Properties predicted by machine learning for known or invented materials.

We ran ML-DFT (r2SCAN) on orthorhombic MnNiTa (Amm2) and found that its estimated band gap is 0.00 eV.
We ran ML-DFT (LDA) on the (30-1) monoclinic Al5Co8Ga2Ti5 surface (P2) and found that its work function is 4.58 eV.